Y2Ni2Ag4SbAsO12 in P21/m, No. 11 was studied in ML-r2SCAN+U, where its incompressibility equals 140 GPa.
the SrHf0.25Zr0.75O3/LaSc0.25Ga0.75O3 heterojunction, strained to YInO3 (001) was studied in an ML model of a dielectric-dependent hybrid + SOC (remark: this method failed a lab check), where its barrier height for holes going from SrZr0.75Hf0.25O3 to LaGa0.75Sc0.25O3 equals -0.50 eV.
Hf3Si2 on 3C-SiC(001) was studied in ML-DFT (r2SCAN), where its interfacial energy per unit area (γ_int) equals 2.00 J/m2.
a-Ge32As26Se42 was studied in ML-r2SCAN+rVV10 (remark: a learned potential made the glass), where its E-modulus equals 26.3 GPa.
Within an ML model of a dielectric-dependent hybrid + SOC, the β-In0.25Al0.75GaO3/β-Ga0.75Al1.25O3 heterojunction, strained to β-Ga2O3 (001) (remark: this method failed a lab check) is found to have a barrier height for electrons going from β-Al0.75In0.25GaO3 to β-Al1.25Ga0.75O3 of 0.65 eV.
Rb2CdSnTe2Se2 in Fmm2 was studied in ML-r2SCANh, where its ε_inf equals 5.36.
Al on Zn's site in NiZn2(AsO4)2 in P21/c was studied in ML-hybrid DFT (HSE06) (remark: further charges may be stable), where its (+/0) defect level above the top of the valence band equals 4.05 eV.
Within ML-r2SCAN with HSE06 band edges, Sc5Sn3 on Ge(111) (remark: this method failed a lab check) is found to have a Schottky barrier to the conduction band of 0.40 eV.
Within ML-r2SCAN+rVV10 with HSE06 band edges, tetragonal CoPt(100)/cubic SrTiO3(100) (remark: this method failed a lab check) is found to have a Schottky barrier to the conduction band of 0.43 eV.
K2NpScFeS5 in P-3, No. 147 was studied in ML-r2SCAN+rVV10 (remark: without LO-TO splitting), where its ω_max(Γ) equals 342 1/cm.
Within ML-DFT (r2SCAN), Y4Mg3Au14Sn3N24 in P3, No. 143 is found to have an incompressibility of 129 GPa.
SnSi2As4 in P-42m was studied in ML-DFT (r2SCAN), where its static dielectric constant ε0 equals 15.5.
a-Ag21Te28Se46S5 was studied in ML-DFT (r2SCAN) (remark: a learned potential made the glass), where its static k value equals 27.4.
bilayer PdAsSe was studied in ML-r2SCAN+rVV10 (remark: this method failed a lab check), where its separation energy per unit area equals 0.461 J/m2.
Within ML-DFT (r2SCAN), interstitial Sb in ScSb in P63mc (remark: further charges may be stable) is found to have a (+/0) defect level above the top of the valence band of 0.29 eV.
Ca8La6Ga9Si14 in Pmm2, No. 25 was studied in ML-DFT (r2SCAN), where its E_f equals -0.66 eV per atom.